* Ni11S24 in #10: ML-r2SCAN meta-GGA cohesive energy with spin-orbit coupling 3.82 eV/atom
* Mg3CuSn in #51: ML-r2SCAN meta-GGA cohesive energy with spin-orbit coupling 2.48 eV/atom
* Pt9AgSn2 in #123: ML-r2SCAN meta-GGA cohesive energy with spin-orbit coupling 4.84 eV/atom
* YbScPd in #189: ML-r2SCAN meta-GGA cohesive energy with spin-orbit coupling 4.07 eV/atom
* Co6Te12Se11S22 in #147: ML-r2SCAN meta-GGA cohesive energy with spin-orbit coupling 2.93 eV/atom
* Hf4RuNi3 in #25: ML-r2SCAN meta-GGA cohesive energy with spin-orbit coupling 6.04 eV/atom
* NiCu7Zn4 in #2: ML-r2SCAN meta-GGA cohesive energy with spin-orbit coupling 3.21 eV/atom
* Sr5Ge2Bi in #140: ML-r2SCAN meta-GGA cohesive energy with spin-orbit coupling 3.12 eV/atom